Rough figures, taken from calculations and perturbed at random

At the approximate HSE06 level, Sn at a Hf site paired with a Cu_i interstitial in monoclinic HfO2 (space group P21/c) shows a charge-conserving binding energy for Sn_Hf(0) + Cu_i(+2) → Sn_Hf–Cu_i(+2) of 0.57 eV.